According to ML-HSE06, Fe(Mg) in rhombohedral MgTiO₃ [No. 161] (remark: further charges may be stable) has a transition level above valence band (+1/0) of 3.35 eV.
According to ML-DD-RSH-CAM, Li(Zn) in triclinic ZnIn₂Se₂S₂ [No. 1] (remark: further charges may be stable) has a transition level above valence band (+1/0) of 0.25 eV.
At the ML-DD-RSH-CAM level, Hᵢ in tetragonal LuVO₄ [No. 141] (remark: further charges may be stable) shows a transition level above valence band (+1/0) of 3.34 eV.
At the ML-r2SCAN with HSE06 band edges level, Oᵢ in trigonal Ba₂TiGe₆RuO₁₈ [No. 147] (remark: further charges may be stable) shows a transition level above valence band (+1/0) of 0.87 eV.